Values estimated by a neural network for real and hypothetical materials (not simulated directly):

La5Ru3Ga2 in I213
functional: ML-r²SCAN
C_abs/V of a small sphere in water (700–1350 nm): 4.15 μm²/μm³

TiRu7 in P-6m2
functional: ML-r²SCAN
C_abs/V of a small sphere in water (700–1350 nm): 2.37 μm²/μm³

K2TiTaS4 in P63/mmc
functional: ML-r²SCAN
C_abs/V of a small sphere in water (700–1350 nm): 9.4 μm²/μm³

Au2PdGa in Fmmm
functional: ML-r²SCAN
C_abs/V of a small sphere in water (700–1350 nm): 4.43 μm²/μm³

Y8Al3ZnPd8 in P-3m1
functional: ML-r²SCAN
C_abs/V of a small sphere in water (700–1350 nm): 5.57 μm²/μm³

Ru3Au4Ge4 in Immm
functional: ML-r²SCAN
C_abs/V of a small sphere in water (700–1350 nm): 4.75 μm²/μm³

Pd5PtTe4 in C2/m
functional: ML-r²SCAN+rVV10
C_abs/V of a small sphere in water (700–1350 nm): 4.65 μm²/μm³

LaIr3Si2 in Pmm2
functional: ML-r²SCAN
C_abs/V of a small sphere in water (700–1350 nm): 5.04 μm²/μm³

LiTi3N in Pm-3m
functional: ML-r²SCAN
C_abs/V of a small sphere in water (700–1350 nm): 4.98 μm²/μm³

ThMo2Ge2 in I4/mmm
functional: ML-r²SCAN
C_abs/V of a small sphere in water (700–1350 nm): 4.77 μm²/μm³

Y3Zr2N4 in P-3m1
functional: ML-r²SCAN
C_abs/V of a small sphere in water (700–1350 nm): 6.53 μm²/μm³

Ba2As4ZnTi3 in P-4m2
functional: ML-r²SCAN
C_abs/V of a small sphere in water (700–1350 nm): 7.28 μm²/μm³

Tb6Co4Si3Ge3 in Pmc21
functional: ML-r²SCAN
C_abs/V of a small sphere in water (700–1350 nm): 5.14 μm²/μm³

La4Ga5 in P63/mcm
functional: ML-r²SCAN
C_abs/V of a small sphere in water (700–1350 nm): 4.21 μm²/μm³

NbRhSb in F-43m
functional: ML-r²SCAN
C_abs/V of a small sphere in water (700–1350 nm): 3.95 μm²/μm³

SrGa2Si2 in I4/mmm
functional: ML-r²SCAN
C_abs/V of a small sphere in water (700–1350 nm): 4.44 μm²/μm³

AgSr2SeS3 in R-3m
functional: ML-r²SCAN+rVV10
C_abs/V of a small sphere in water (700–1350 nm): 18.1 μm²/μm³

LaTi4Pt2 in P42/mnm
functional: ML-r²SCAN
C_abs/V of a small sphere in water (700–1350 nm): 4.23 μm²/μm³

Ba2Pd4Au3P in P-4m2
functional: ML-r²SCAN+rVV10
C_abs/V of a small sphere in water (700–1350 nm): 6.52 μm²/μm³

PaAgGa in P-62m
functional: ML-r²SCAN
C_abs/V of a small sphere in water (700–1350 nm): 3.68 μm²/μm³

Zr4GaHgB2 in P-6m2
functional: ML-r²SCAN
C_abs/V of a small sphere in water (700–1350 nm): 6.63 μm²/μm³

Ca2In3Fe3Ir11 in C2221
functional: ML-r²SCAN
C_abs/V of a small sphere in water (700–1350 nm): 3.38 μm²/μm³

Y2GeSi in Amm2
functional: ML-r²SCAN
C_abs/V of a small sphere in water (700–1350 nm): 7.27 μm²/μm³

TiNb2C3 in Immm
functional: ML-r²SCAN
C_abs/V of a small sphere in water (700–1350 nm): 10.0 μm²/μm³